ML-DFT-r2SCAN gives the (1 0 -1) surface of scandium iron carbide (ScFe2C2) [#15] a mean in-plane tensile surface stress of 1.88 N/m.
ML-DFT-r2SCAN predicts that the (0001) surface of LiPdBi intermetallic [#194] has a mean in-plane tensile surface stress of 0.65 N/m.